Values estimated by a neural network for possibly hypothetical materials:

rubidium tetrachlorozincate [Pnma, No. 62] by ML-r2SCAN -> vibrational free energy at 100 K 12.6 meV/atom
C12H26O2 [P21/c], at 300 K by ML-r2SCAN -> c-axis phonon thermal conductivity k_ph 1.94 W/(m·K)